ML estimates for possibly hypothetical materials.

F-43m GaN(110) on Pm-3m BaSnO3(100) was studied in ML-r2SCAN+rVV10, where its interface dipole equals 0.90 eV.
Within ML-r2SCAN+rVV10, a film of Ca3BiN (110) on GaSe (0001) (P6_3/mmc) is found to have an interface dipole of -1.60 eV.
Within ML-r2SCAN+rVV10, a film of Sb2Te3 (0001) on Si (100), coincidence cell 4 is found to have an interface dipole of -0.11 eV.
a film of MgO (100) on K2S3 (010) was studied in ML-r2SCAN+rVV10, where its interface dipole equals 0.75 eV.
a film of TiSi (001) on Cu3NbS4 (100) was studied in ML-r2SCAN+rVV10, where its interface dipole equals -0.10 eV.
a film of BaHI (001) on Sr3SiO5 (110) was studied in ML-r2SCAN+rVV10, where its interface dipole equals 1.34 eV.
Within ML-r2SCAN+rVV10, a film of CaF2 (110) on FeS2 (100) is found to have an interface dipole of -0.49 eV.
P63/mmc Lu(0001) on R3m InSe(0001) was studied in ML-r2SCAN+rVV10, where its interface dipole equals -1.75 eV.
a film of Bi2In4S9 (001) on PbSe (111) was studied in ML-r2SCAN+rVV10, where its interface dipole equals 0.52 eV.
Within ML-r2SCAN+rVV10, a film of Ta2Te3 (20-1) on Bi2Se3O10 (110) is found to have an interface dipole of -0.18 eV.
Pm-3m ZrRh3(111) on R-3m B6P(10-11) was studied in ML-r2SCAN+rVV10, where its interface dipole equals -0.94 eV.
Within ML-r2SCAN+rVV10, a film of NaF (100) on LaN (100), coincidence cell 2 is found to have an interface dipole of -0.76 eV.